CoRh6Pt in C2/m, (10-1) surface by ML-r²SCAN => specific surface energy 2.43 J m-2